orthorhombic SrSO$_4$ [Pnma], La$_{Sr}$ center, optimal growth conditions for forming the defect; ML-r2SCAN with HSE06 band edges (remark: further charges may be stable); formation energy with the Fermi level at midgap 0.56 eV
tetragonal Ba$_2$Mn$_8$Fe$_2$Ge$_4$SbAs [P4mm]; ML-r²SCAN; bulk modulus B$_0$ 55 GPa
SnSe (100) (Pnma)/GeSb$_2$Te$_4$ (0001) heterojunction; ML-r2SCAN+rVV10 with HSE06 band edges; valence band lineup (SnSe measured from GeSb$_2$Te$_4$) -0.05 eV
monoclinic Nd$_4$AsTe$_2$S [P2/m]; ML-r2SCAN+rVV10; plasma energy ħω_p 3.35 eV
amorphous Ti67Al22W11 oxide; ML-r2SCAN+rVV10 (remark: a learned potential made the glass); energy of formation -3.12 eV per atom
In0.1875Al0.8125As0.1875P0.8125/Hg0.1875Cd0.5Mg0.3125S on Ge(110); ML-HSE06 with spin–orbit coupling (remark: this method failed a lab check); conduction band lineup (Hg$_{0.1875}$Cd$_{0.5}$Mg$_{0.3125}$S measured from In$_{0.1875}$Al$_{0.8125}$As$_{0.1875}$P$_{0.8125}$) -0.66 eV
cubic GeTe (111)/HfSe$_2$ (0001) interface; ML-r2SCAN+rVV10 (remark: this method failed a lab check); ideal work of separation 0.32 J/m^2
glassy TaSrO$_x$ (Ta:Sr = 82:18); ML-r2SCAN with HSE06's shift (remark: a learned potential made the glass; this method failed a lab check); predicted E$_{Tauc}$ 4.73 eV